Learned estimates of DFT results for known or invented materials (not first-principles results):

crystal; symmetry; theory; reflectance (633 nm) [%]
Pt2Hf3; P-3m1, no. 164; ML-r2SCAN; 51.1
W4Zr8C3I3O11; R-3m, no. 166; ML-r2SCAN; 32.9
Ba10MgIn4Co; R-3m; ML-r2SCAN; 50.1
Ir3Ga3ZnZr2; Cm, no. 8; ML-r2SCAN; 50.6
GaPtRuSi; F-43m, no. 216; ML-r2SCAN; 46.5
CuAu3; I41/acd, no. 142; ML-r2SCAN; 76.2
Bi3PbLa8Te4; R-3m, no. 166; ML-r²SCAN+rVV10; 31.9
Ag4CuZr5; P4/mmm, no. 123; ML-r2SCAN; 56.1
Y2SrSiGe8; R3m, no. 160; ML-r2SCAN; 58.2
Zn2MgPt2; C2/m, no. 12; ML-r2SCAN; 62.0
Ba5Li3P2Pt5; P3m1; ML-r²SCAN+rVV10; 37.9
NiPt3LaB; P6/mmm, no. 191; ML-r2SCAN; 58.6
Nb12ReSi3; P-1, no. 2; ML-r2SCAN; 61.5
Ca9Cd21Tc2Ir12Pt8; R-3m; ML-r2SCAN; 59.7
Y2Mg3Fe24B12Mo3; Immm, no. 71; ML-r2SCAN; 55.3
CoFe3Sb2As2; Amm2, no. 38; ML-r2SCAN; 52.9